Within ML-r2SCAN+rVV10 on a learned potential's paths, V(Lu) migration in LuNbO3 in #62 (ion charge: 2, path: the easiest) is found to have a migration energy of 2.53 eV.
V(Ra) migration in Ra2Sr4Sn3O12 in #64 (ion charge: 2, path: the easiest) was studied in ML-r2SCAN on a learned potential's paths, where its migration energy equals 2.29 eV.
Within ML-HSE06 on a learned potential's paths, V(Cl) migration in Al3Si2S8Cl in #15 (ion charge: -1, path: the easiest) is found to have a migration energy of 1.75 eV.
Ba migration by the vacancy mechanism in BaPdSc2O6 in P-1 (charge: 3, path: the easiest) was studied in ML-HSE06 on a learned potential's paths, where its migration energy equals 1.60 eV.
V(O) migration in Ra4Mn3O10 in #64 (ion charge: -2, path: the easiest) was studied in ML-r2SCAN+U on a learned potential's paths, where its migration energy equals 0.68 eV.
Within ML-r2SCAN on a learned potential's paths, Sb migration by the vacancy mechanism in AcGeSbO6 in P-31c (charge: 1, path: the easiest) is found to have a migration energy of 2.42 eV.
Within ML-HSE06 on a learned potential's paths, V(Cd) migration in CdS in #154 (ion charge: 2, path: the easiest) is found to have a migration energy of 0.58 eV.
Calcium hopping between interstitial positions in Ta2Ca3 in #62 (path: the easiest) was studied in ML-r2SCAN on a learned potential's paths, where its migration energy equals 0.16 eV.
V(B) migration in TiB2 in #194 (path: the easiest) was studied in ML-r2SCAN on a learned potential's paths, where its migration energy equals 1.51 eV.
Magnesium hopping between interstitial positions in MgCdTe2 in #26 (ion charge: 2, path: the easiest) was studied in ML-r2SCAN+rVV10 on a learned potential's paths, where its migration energy equals 0.53 eV.
Within ML-HSE06 on a learned potential's paths, V(Sr) migration in SrEr2O4 in #62 (ion charge: 2, path: the easiest) is found to have a migration energy of 0.85 eV.
Indium hopping between interstitial positions in NaAlIn7P11 in #87 (ion charge: 3, path: the easiest) was studied in ML-HSE06 on a learned potential's paths, where its migration energy equals 0.66 eV.
Within ML-HSE06 on a learned potential's paths, V(Dy) migration in cubic Dy2O3 (ion charge: 3, path: the easiest) is found to have a migration energy of 2.52 eV.
Ta migration by the vacancy mechanism in TaAl in P4/mmm (path: the easiest) was studied in ML-r2SCAN on a learned potential's paths, where its migration energy equals 2.01 eV.
V(Ru) migration in La3Ru7 in #174 (path: the easiest) was studied in ML-r2SCAN on a learned potential's paths, where its migration energy equals 1.39 eV.
Within ML-HSE06 on a learned potential's paths, V(F) migration in NiF2 in #166 (ion charge: -1, path: the easiest) is found to have a migration energy of 0.70 eV.